{"compound": "orthorhombic LaAl3Si6Mo17", "space_group": "Pmm2", "method": "ML-DFT-r2SCAN", "largest principal plasma frequency [eV]": 4.2}
{"compound": "tetragonal AgAsSe2", "space_group": "P4mm", "method": "ML-DFT-r2SCAN", "largest principal plasma frequency [eV]": 1.1}
{"compound": "Yb3V2Ni2N", "space_group": "P42/mnm", "method": "ML-DFT-r2SCAN", "largest principal plasma frequency [eV]": 1.9}
{"compound": "Ti6Zn7FeSiNi2", "space_group": "P4/mbm", "method": "ML-DFT-r2SCAN", "largest principal plasma frequency [eV]": 3.0}
{"compound": "triclinic Ta6Cr7Fe3W3Au", "space_group": "P-1", "method": "ML-DFT-r2SCAN", "largest principal plasma frequency [eV]": 2.1}
{"compound": "monoclinic Ag2SnBi", "space_group": "Pm", "method": "ML-DFT-r2SCAN", "largest principal plasma frequency [eV]": 7.7}
{"compound": "monoclinic W4Rh3Ir2", "space_group": "C2/m", "method": "ML-DFT-r2SCAN", "largest principal plasma frequency [eV]": 5.6}
{"compound": "orthorhombic Ti4Co3Zn", "space_group": "Pmmm", "method": "ML-DFT-r2SCAN", "largest principal plasma frequency [eV]": 3.5}
{"compound": "tetragonal La6AgIn", "space_group": "I4/mmm", "method": "ML-DFT-r2SCAN", "largest principal plasma frequency [eV]": 3.0}
{"compound": "monoclinic Ir2Pd5Cr2", "space_group": "C2/m", "method": "ML-DFT-r2SCAN", "largest principal plasma frequency [eV]": 3.2}
{"compound": "tetragonal Mg3Mn3Tl2In2O12", "space_group": "I-4m2", "method": "ML-DFT-r2SCAN", "largest principal plasma frequency [eV]": 1.1}
{"compound": "orthorhombic Ti3VC4", "space_group": "Cmmm", "method": "ML-DFT-r2SCAN", "largest principal plasma frequency [eV]": 4.7}
{"compound": "orthorhombic Zr3CoZn3", "space_group": "Cmcm", "method": "ML-DFT-r2SCAN", "largest principal plasma frequency [eV]": 3.4}
{"compound": "Ca2RhSb", "space_group": "P21/m", "method": "ML-DFT-r2SCAN", "largest principal plasma frequency [eV]": 2.1}
{"compound": "FePd2Zn", "space_group": "P4/mmm", "method": "ML-DFT-r2SCAN", "largest principal plasma frequency [eV]": 6.2}
{"compound": "monoclinic LiVTe2", "space_group": "C2/m", "method": "ML-r2SCAN+rVV10", "largest principal plasma frequency [eV]": 1.3}